Output of a DFT surrogate for real and hypothetical materials (not calculations).

Formula	Theory	Remark	Elastic modulus (E) [GPa]
amorphous Ta50Al34B16	ML-r2SCAN meta-GGA	a learned potential made the glass; the modulus is about 15% above a fully relaxed glass's	181
B64C36 glass (1.579 g/cc)	ML-r2SCAN+rVV10	a learned potential made the glass	139
Si42W58 glass	ML-r2SCAN meta-GGA	a learned potential made the glass; the modulus is about 15% above a fully relaxed glass's	224
amorphous B50Hf50 oxide	ML-r2SCAN+rVV10	a learned potential made the glass	98
amorphous Y53Hf47 oxynitride with 30% N	ML-r2SCAN+rVV10	a learned potential made the glass	127
glassy Pt11Si35W54	ML-r2SCAN meta-GGA	a learned potential made the glass; the modulus is about 15% above a fully relaxed glass's	209
glassy B10C16Co65Fe9	ML-r2SCAN meta-GGA	a learned potential made the glass; the modulus is about 15% above a fully relaxed glass's	180
Ag28In4Te68 glass	ML-r2SCAN+rVV10	a learned potential made the glass	32.1
Zr0.76Bi0.24O1.88 glass	ML-r2SCAN+rVV10	a learned potential made the glass	109
Si0.57Mg0.25B0.18OxNy glass (N/(N+O) = 0.25)	ML-r2SCAN+rVV10	a learned potential made the glass	102
As48In12Se40 glass	ML-r2SCAN+rVV10	a learned potential made the glass	23.7
Al0.66Si0.34OxNy glass (N/(N+O) = 0.2)	ML-r2SCAN+rVV10	a learned potential made the glass	150
Zn0.78W0.15Zr0.07O1.37 glass	ML-r2SCAN+rVV10	a learned potential made the glass	80
B0.51Si0.32La0.17OxNy glass (N/(N+O) = 0.18)	ML-r2SCAN+rVV10	a learned potential made the glass	67
Hf0.5Ti0.28Y0.22O1.89 glass	ML-r2SCAN+rVV10	a learned potential made the glass	134
Al24Sb7Se38Te31 glass	ML-r2SCAN+rVV10	a learned potential made the glass	24.5
Ag25Sb45Se30 glass	ML-r2SCAN+rVV10	a learned potential made the glass	34.2
In0.44Zn0.38W0.18O1.58 glass	ML-r2SCAN+rVV10	a learned potential made the glass	88
Ga25Si4Sn16Te55 glass	ML-r2SCAN+rVV10	a learned potential made the glass	27.8
amorphous Al51Ni49 oxide	ML-r2SCAN+rVV10	a learned potential made the glass	132
glassy B9Co79P7Sc5	ML-r2SCAN meta-GGA	a learned potential made the glass; the modulus is about 15% above a fully relaxed glass's	153
glassy B23Fe68Ta9	ML-r2SCAN meta-GGA	a learned potential made the glass; the modulus is about 15% above a fully relaxed glass's	184
Si0.84B0.16OxNy glass (N/(N+O) = 0.32)	ML-r2SCAN+rVV10	a learned potential made the glass	105
amorphous Si56B39Li5 oxide	ML-r2SCAN+rVV10	a learned potential made the glass	46.0
H10Pt54Ta36 glass (1.983 g/cc)	ML-r2SCAN+rVV10	a learned potential made the glass	146
In0.53B0.34Ga0.13O1.5 glass	ML-r2SCAN+rVV10	a learned potential made the glass	93
glassy Fe23Ni60Zr17	ML-r2SCAN meta-GGA	a learned potential made the glass; the modulus is about 15% above a fully relaxed glass's	122
Si0.61Al0.39OxNy glass (N/(N+O) = 0.5)	ML-r2SCAN+rVV10	a learned potential made the glass	178
Si0.53Al0.47OxNy glass (N/(N+O) = 0.5)	ML-r2SCAN+rVV10	a learned potential made the glass	183
Al0.6Ba0.19Sr0.16Ca0.05OxNy glass (N/(N+O) = 0.29)	ML-r2SCAN+rVV10	a learned potential made the glass	92
Ti0.56Ba0.41Ta0.03O1.605 glass	ML-r2SCAN+rVV10	a learned potential made the glass	66
glassy Co72Mg11P17	ML-r2SCAN meta-GGA	a learned potential made the glass; the modulus is about 15% above a fully relaxed glass's	142